Properties predicted by machine learning for possibly hypothetical materials (not first-principles results):

Task: estimate the ML-hybrid DFT (HSE06) result for ScAl₂In₃N₆ (Cmc2₁).
Answer: high-frequency relative permittivity 5.45

Task: estimate the ML-r2SCAN+U result for Na3Al2Fe7Pd3O21 (C2).
Answer: shear modulus G 50 GPa

Task: estimate the ML-DFT (r2SCAN) result for PaZr₅N₆ (213̄0) (P6₃/mcm).
Answer: vacuum work function 2.88 eV

Task: estimate the ML-hybrid DFT (HSE06) result for a C atom occupying an O lattice site in MgCdO₂ (Cm) (remark: further charges may be stable).
Answer: (1−/0) acceptor level above the valence band 2.52 eV

Q: What does ML-DFT (r2SCAN) give for UFe₃B₂ (101̄1) (P6/mmm)?
A: The vacuum work function is 3.92 eV.

Task: estimate the ML-hybrid DFT (HSE06) result for a Zn atom occupying a Li lattice site in half-Heusler LiAlGe (remark: further charges may be stable).
Answer: (0/1+) donor level above the valence band 0.36 eV

Q: What does ML-DFT (r2SCAN) give for MgPt on amorphous HfO2 (remark: a learned potential made the glass)?
A: The work per unit area to separate the interface without relaxation is 2.31 J/m^2.

Task: estimate the ML-hybrid DFT (HSE06) result for LiCa₂Ge₄N₇ (P2₁/c).
Answer: high-frequency relative permittivity 4.59